Estimated by a model fitted to DFT

{"formula": "zinc-blende GaP", "case": "interstitial Bi atom, q = +2", "xc": "estimated r2SCAN", "migration barrier [eV]": 1.46}
{"formula": "wurtzite AlN", "case": "Li_Al-V_Al pair in the -5 charge state", "xc": "ML-estimated r2SCAN", "migration enthalpy [eV]": 2.11}
{"formula": "YF3", "case": "diffusing B interstitials in charge state +3, orthorhombic", "xc": "ML-predicted r2SCAN", "kinetic barrier to long-range diffusion [eV]": 1.06}
{"formula": "monoclinic HfO2", "case": "vacancy-mediated Se_O (V_O partner) in charge state 0", "xc": "ML-estimated r2SCAN", "diffusion barrier [eV]": 3.13}
{"formula": "NiSi", "case": "Bi_Si + V_Si complex, orthorhombic", "xc": "ML-r2SCAN", "diffusion barrier [eV]": 1.99}
{"formula": "diamond", "case": "Y_C–V_C complex in charge state -1", "xc": "ML-predicted HSE06", "activation energy for migration [eV]": 9.49}
{"formula": "GaAs", "sg": "F-43m", "case": "migration of interstitial S, zinc-blende, charge -2", "xc": "ML-r2SCAN", "long-range migration barrier [eV]": 1.11}
{"formula": "SnO2", "case": "Lu_i carrying total charge +3, rutile", "xc": "surrogate r2SCAN", "migration enthalpy [eV]": 1.38}